Surrogate-model predictions

ML-predicted HSE06 predicts that interstitial Li adjacent to Mo at a site normally held by Hf in monoclinic HfO2 (P21/c) (remark: shallow levels aren't counted) has a transition level above valence band (+1/0) of 4.18 eV.
surrogate HSE06 predicts that a nearest-neighbor pair of a F atom at an interstitial site and an Ag atom occupying a C site in 4H-SiC (remark: shallow levels aren't counted) has a 0/-1 charge-state transition energy above the VBM of 1.55 eV.
estimated HSE06 predicts that substitutional Cu on the Be site paired with the H_i defect at nearest-neighbour distance in wurtzite BeO (P63mc) has a fixed-charge binding energy for Cu_Be(-1) + H_i(+1) → Cu_Be–H_i(0) of 1.66 eV.
ML-HSE06 predicts that the first-neighbour pair formed by one Si atom in place of a host La atom and the Si_La substitutional defect in hexagonal La2O3 has a binding energy (positive if they attract) (Si_La(-1) + Si_La(+1) → Si_La–Si_La(0)) of 0.74 eV.
surrogate HSE06 predicts that W on Si's site next to a vacancy of O in ZrSiO4 (I41/amd) (remark: shallow levels aren't counted) has a E_C − ε(0/-1) of 1.22 eV.
estimated HSE06 predicts that Mn on Al's site next to interstitial Cr in wurtzite AlN has a fixed-charge binding energy (q = -2) of 0.7 eV.
ML-estimated HSE06 gives a complex of Cd at an Al site and substitutional Mg on the Al sublattice in θ-Al2O3 (remark: shallow levels aren't counted) a transition level for +1/0 relative to the VBM of 0.28 eV.
ML-estimated HSE06 predicts that the As_Ge-N_i complex in diamond-cubic Ge (Fd-3m) has an energy gain upon As_Ge(+1) + N_i(0) → As_Ge–N_i(+1) of 0.23 eV.
ML-estimated r2SCAN predicts that the Cu_Ti-V_Ti pair, q = -6 in TiO2 (rutile) has a diffusion barrier of 1.6 eV.
ML-estimated r2SCAN gives Ge_Mg bound to a nearest-neighbour Mg vacancy with charge 0 in MgO (rock-salt) a migration barrier of 2.64 eV.
estimated HSE06 predicts that a single Co interstitial immediately neighbouring a single W atom replacing Si in diamond cubic Si (remark: shallow levels aren't counted) has a transition level above valence band (+1/0) of 0.94 eV.
ML-predicted r2SCAN predicts that mobile interstitial Ge, q = 0 in SnO2 (P42/mnm) (rutile) has a migration enthalpy of 0.68 eV.